Estimates for ideal, clean interfaces

| Formula | Functional | Remark | Work of separation W_sep [J m-2] |
|---|---|---|---|
| Fddd TiSi2(010) on Pm-3m LiTl(111) | ML-r2SCAN+rVV10 | - | 1.9 |
| AlB2(10-12)/Fe(100) junction | ML-r2SCAN+rVV10 | - | 4.1 |
| AlAs(100)/ZnSnP2(100) junction | ML-r2SCAN+rVV10 | - | 1.7 |
| ThGe(100)/LaRh(001) junction | ML-r2SCAN+rVV10 | - | 2.1 |
| P-3m1 MgAl2C2(0001) on P3121 GeO2(10-10) | ML-r2SCAN+rVV10 | - | 2.5 |
| Pm-3m TiRu(111) on Pmn21 Cu2CdGeS4(010) | ML-r2SCAN+rVV10 | this method failed a lab check: work of separation | 2.4 |
| Fe(110)/B6P(01-12) junction | ML-r2SCAN+rVV10 | this method failed a lab check: work of separation | 3.5 |
| Rh(001) on YSi(010) (CrB structure) | ML-r2SCAN+rVV10 | this method has passed no lab check, and failed one on pairs that react | 3.7 |
| Pnma GeSe(100) on P63mc ZnS(0001)A | ML-r2SCAN+rVV10 | - | 0.3 |
| SrTl(100)/CuInS2(110) junction | ML-r2SCAN+rVV10 | this method failed a lab check: work of separation | 1.6 |
| Y(0001)–GaN(11−20) interface | ML-r2SCAN+rVV10 | this method failed its lab check | 2.9 |
| MgAu(100)/YGa2(10-11) junction | ML-r2SCAN+rVV10 | - | 2.2 |
| FeNi3(100)/Mo2C(111) junction | ML-r2SCAN+rVV10 | - | 4.4 |
| PtGe(001)/BaO(100) junction | ML-r2SCAN+rVV10 | this method failed a lab check: work of separation | 1 |
| Co2FeAl(111)/ZnSe(111)B junction | ML-r2SCAN+rVV10 | this method failed a lab check: work of separation | 2 |
| Bi2Ru2O7(100)/AlNbO4(20-1) junction | ML-r2SCAN+rVV10 | this method failed a lab check: work of separation | 1 |
| Fe(110)–MgF2(110) interface | ML-r2SCAN+rVV10 | this method failed a lab check: a work of adhesion's change between two substrates | 1 |
| LaMg3(111)/NdZn(110) junction | ML-r2SCAN+rVV10 | - | 1.8 |
| LaGa2(0001)/Al(111) junction | ML-r2SCAN+rVV10 | - | 2.1 |
| NbPd3(001)/PbClF(001) junction | ML-r2SCAN+rVV10 | this method failed a lab check: work of separation | 1.4 |
| I4/mcm Mo5Ge3(100) on I4/mmm In(001) | ML-r2SCAN+rVV10 | - | 1.8 |
| TiB2(10-11)/SrAgP(10-10) junction | ML-r2SCAN+rVV10 | this method failed a lab check: work of separation | 1.1 |
| P6422 TaSi2(10-11) on P-421m BaS3(100) | ML-r2SCAN+rVV10 | this method failed a lab check: work of separation | 1.7 |
| FePt(100)/rhombohedral LaAlO3(11-20) junction | ML-r2SCAN+rVV10 | this method failed a lab check: work of separation | 1.8 |